formula  method  remark  estimated electronic gap counting tail states [eV]
amorphous aluminum magnesium titanium oxide (Mg/(Al+Mg+Ti) = 0.12, Ti/(Al+Mg+Ti) = 0.05)  ML-HSE06  a learned potential made the glass  4.62